Compound  Symmetry  System  Functional  Formation energy of a pair of neighbouring anti-site defects [eV]
Y₃GaMnS₇  P6₃  Mn–Ga antisite pair, charge: 0  ML-r²SCAN  1.47
ordered Mg₀.₅Cd₀.₅Se  P-4m2  Cd–Mg antisite pair, charge: 0  ML-r2SCAN+rVV10  0.01